# Properties predicted by machine learning for materials that may not exist (not simulated directly)

[ML-r2SCAN with HSE06 band edges] Hf5Sn3 on AlGaSb2(001) (remark: this method failed a lab check): electron barrier = 0.50 eV
[ML-r2SCAN with HSE06 band edges] AlGaN2(0001) covered by Pd3Sn (remark: this method failed a lab check): electron barrier = 1.90 eV
[ML-r2SCAN with HSE06 band edges] Si(100) covered by TaPd3 (remark: this method failed a lab check): electron barrier = 0.57 eV
[ML-r2SCAN with HSE06 band edges] GaN(0001) covered by Mo2N (remark: this method failed a lab check): electron barrier = 1.02 eV
[ML-r2SCAN with HSE06 band edges] Rh3Se8 on AlAs(001) (remark: this method failed a lab check): electron barrier = 0.95 eV
[ML-r2SCAN with HSE06 band edges] TiCu on 6H-SiC(0001) (remark: this method failed a lab check): electron barrier = 0.94 eV
[ML-r2SCAN with HSE06 band edges] N-terminated diamond(100) covered by La5Si3 (remark: this method failed a lab check): electron barrier = 3.47 eV
[ML-r2SCAN with HSE06 band edges] ZnO(0001) covered by Mo3Ga (remark: this method failed a lab check): electron barrier = -0.28 eV
[ML-r2SCAN with HSE06 band edges] AlAs(001) covered by Hf2Ga3 (remark: this method failed a lab check): electron barrier = 0.79 eV
[ML-r2SCAN with HSE06 band edges] La5Si3 on GaN(000-1) (remark: this method failed a lab check): electron barrier = 0.96 eV
[ML-r2SCAN with HSE06 band edges] SiGe(100) covered by Ti2N (remark: this method failed a lab check): electron barrier = 0.62 eV
[ML-r2SCAN with HSE06 band edges] SiGe(110) covered by PdCu (remark: this method failed a lab check): electron barrier = 0.72 eV
[ML-r2SCAN with HSE06 band edges] NiBi2 on Ge(111) (remark: this method failed a lab check): electron barrier = 0.64 eV
[ML-r2SCAN with HSE06 band edges] InAlP2(110) covered by CoGa3 (remark: this method failed a lab check): electron barrier = 1.07 eV
[ML-r2SCAN with HSE06 band edges] ZnO(000-1) covered by IrSn2 (remark: this method failed a lab check): electron barrier = 0.51 eV
[ML-r2SCAN with HSE06 band edges] AlGaN2(0001) covered by VB2 (remark: this method failed a lab check): electron barrier = 2.26 eV
[ML-r2SCAN with HSE06 band edges] AlP(001) covered by EuSi2 (remark: this method failed a lab check): electron barrier = 0.58 eV
[ML-r2SCAN with HSE06 band edges] AlN(10-10) covered by ZrZn (remark: this method failed a lab check): electron barrier = 2.45 eV
[ML-r2SCAN with HSE06 band edges] ZnO(000-1) covered by Cr3Ga (remark: this method failed a lab check): electron barrier = -0.06 eV
[ML-r2SCAN with HSE06 band edges] ZnTe(110) covered by MoNi3 (remark: this method failed a lab check): electron barrier = 1.03 eV
[ML-r2SCAN with HSE06 band edges] GaP(100) covered by ScNiGa2 (remark: this method failed a lab check): electron barrier = 0.91 eV
[ML-r2SCAN with HSE06 band edges] Gd on 6H-SiC(0001) (remark: this method failed a lab check; 4f levels left out): electron barrier = 0.87 eV
[ML-r2SCAN with HSE06 band edges] NbH2 on 3C-SiC(110) (remark: this method failed a lab check): electron barrier = 0.56 eV
[ML-r2SCAN with HSE06 band edges] c-BN(001) covered by Mo2B (remark: this method failed a lab check): electron barrier = 3.15 eV
[ML-r2SCAN with HSE06 band edges] HfNi2Si2 on AlP(001) (remark: this method failed a lab check): electron barrier = 0.69 eV
[ML-r2SCAN with HSE06 band edges] ZrSi2 on AlN(0001) (remark: this method failed a lab check): electron barrier = 2.48 eV
[ML-r2SCAN with HSE06 band edges] c-BN(110) covered by α-FeSi2 (remark: this method failed a lab check): electron barrier = 2.94 eV
[ML-r2SCAN with HSE06 band edges] CdTe(001) covered by TiPt8 (remark: this method failed a lab check): electron barrier = 0.54 eV
[ML-r2SCAN with HSE06 band edges] Ge(110) covered by Pt3Si (remark: this method failed a lab check): electron barrier = 0.64 eV
[ML-r2SCAN with HSE06 band edges] YIr on 6H-SiC(000-1) (remark: this method failed a lab check): electron barrier = 1.57 eV
[ML-r2SCAN with HSE06 band edges] α-Ga2O3(0001) covered by V (remark: this method failed a lab check): electron barrier = -0.01 eV
[ML-r2SCAN with HSE06 band edges] TiB2 on CdZnTe2(110) (remark: this method failed a lab check): electron barrier = 0.46 eV